Estimates, from a fitted model

Columns: ML-estimated band gap [electronvolts]; ML-estimated Debye characteristic temperature [K]; ML-estimated formation energy [eV/atom]; ML-estimated volume per atom [Å^3]
Ag₂GeO₃ (Cmc2₁) 1.94 235 -1.01 14.3
Ga0.15Al0.85N 5.46 864 -1.51 10.6
H₂HfN₂ 3.29 376 -0.91 10.1
SrMo2Ge2O11 3.11 395 -2.19 13.6
Ag₂Se₄SnTi 0.89 172 -0.57 24
RuSi₀.₆₁Ge₀.₃₉ 0.24 441 -0.54 13.3
LiNb₂.₄Ru₀.₆Fe₄O₁₂ 1.29 482 -2.18 10.7
ordered CsHgI₀.₅Br₂.₅ 2.78 118 -1.17 39